compound & method & unrelaxed work of separation W_sep [J/m²] \\
\hline
ML PdS2/PdTe2 interface & ML-r2SCAN+rVV10 & 0.30 \\
ML SnSe2/graphite interface & ML-r2SCAN+rVV10 & 0.29 \\
ML WS2/Nb(110) interface & ML-r2SCAN+rVV10 & 1.78 \\
monolayer PbI2 on Cu(111) & ML-r2SCAN+rVV10 & 0.42 \\